compound & space group & theory & hole mass [m_e] \\
\hline
CuBeAsO4 & I-4 & ML-DFT-r2SCAN & 9.0 \\
V$_{4}$Ra$_{3}$O$_{13}$ & C2/c, No. 15 & ML-DFT-r2SCAN & 14.2 \\
HfSc$_{2}$S$_{5}$ & C2/m, No. 12 & ML-r2SCAN+rVV10 & 0.74 \\
AlZnNa$_{2}$F$_{7}$ weberite & - & ML-DFT-r2SCAN & 2.67 \\
Ca$_{2}$PF & P2/m, No. 10 & ML-DFT-r2SCAN & 1.02 \\
InK$_{3}$Br$_{6}$ & P2/c, No. 13 & ML-r2SCAN+rVV10 & 7.2 \\
MgAg$_{2}$SiTeSe$_{3}$ & P$\bar{1}$, No. 2 & ML-r2SCAN+rVV10 & 0.97 \\
Sc$_{2}$GeBr$_{2}$ & R$\bar{3}$m, No. 166 & ML-r2SCAN+rVV10 & 0.84 \\
CoSnTeO6 & P-1 & ML-r2SCAN+U & 10.3 \\
Rb2Li12O7 & P-3 & ML-DFT-r2SCAN & 4.8 \\
C$_{13}$H$_{14}$N$_{2}$O & P$\bar{1}$, No. 2 & ML-r2SCAN+rVV10 & 8.6 \\
CsRb2NdHgTe8 & Fm-3 & ML-r2SCAN+rVV10 & 1.06 \\
K12TiMo4O20 & P21/c & ML-DFT-r2SCAN & 40 \\
NbHSeS & R3m, No. 160 & ML-r2SCAN+rVV10 & 0.89 \\
CoFeCa$_{3}$O$_{6}$ & R$\bar{3}$c, No. 167 & ML-r2SCAN+U & 4.5 \\
LuNaAs$_{2}$O$_{7}$ & C2, No. 5 & ML-DFT-r2SCAN & 4.0 \\